# Predictions of a model fitted to DFT for known or invented materials (not calculations)

According to ML-DFT (r2SCAN), a (310) slab of orthorhombic ScAl₂N₃ (scandium aluminum nitride) in Cmc2₁, #36 has a surface energy of 2.0 J m-2.

According to ML-hybrid DFT (HSE06), monoclinic Ho₃GaTe₂ (holmium gallium telluride) in C2/m, #12 (remark: 4f levels left out) has a predicted E_g of 0.0 eV.

At the ML-DFT (r2SCAN) level, a neutral Cu monovacancy in tetragonal CuCd₂InSe₄ (copper cadmium indium selenide) in I-42m, #121 (copper-rich environment) shows a formation energy of 0.6 eV.

According to ML-DFT (r2SCAN), tetragonal Sr-Ag-Nb compound Sr₂AgNb₇ in P4mm, #99 has an unscreened plasma frequency of 3.5 eV.

At the ML-DFT (r2SCAN) level, the (113) surface of Pd5ZnSi in P4/mmm shows a workfunction of 4.8 eV.

According to ML-DD-RSH-CAM with spin-orbit coupling, rhombohedral Cs₄CdAs₂ (cesium cadmium arsenide) in R-3m, #166 has a predicted E_g of 1.8 eV.

At the ML-DFT (r2SCAN) level, a-Sc₃₅Te₅₆Se₉ (remark: a learned potential made the glass) shows an ε(0) of 22.

According to ML-r2SCAN with HSE06 band edges, a Th-on-Ge antisite defect in tetragonal Th₃GeO₈ in I-42m, #121 (growth conditions most conducive to defect formation) (remark: further charges may be stable) has a defect formation energy at mid-gap of 1.4 eV.

At the ML-DFT (r2SCAN) level, Ba2ZnSeO6 in Fm-3m shows a m_e* of 0.22 m_e.

At the ML-r2SCAN+rVV10 with HSE06 band edges level, Rh(111) on Cu2O(111) (cuprite structure) shows a barrier height Φ_Bn of 1.1 eV.

At the ML-DFT (r2SCAN) level, hexagonal HfSi₂N in P6₃/mcm, #193 shows a rigidity modulus of 87 GPa.

At the ML-r2SCAN+rVV10 level, orthorhombic Pa₂AlBO₈ in Fdd2, #43 (at a temperature of 300 K) shows a lattice thermal conductivity without isotope scattering of 4 W m⁻¹ K⁻¹.